Cs3KLi2As2 [No. 156]; ML-r2SCAN+rVV10 shifted to the HSE06 gap; zero-frequency electronic birefringence Δn(0): 0.084
SiH6N5BiO3 [No. 70]; ML-r2SCAN+rVV10 shifted to the HSE06 gap; zero-frequency electronic birefringence Δn(0): 0.079
Ba3In3P5 [No. 167]; ML-r2SCAN+rVV10 shifted to the HSE06 gap; zero-frequency electronic birefringence Δn(0): 0.103
Ni5MoAs5O16 [No. 2]; ML-r2SCAN+U shifted to the HSE06 gap; zero-frequency electronic birefringence Δn(0): 0.081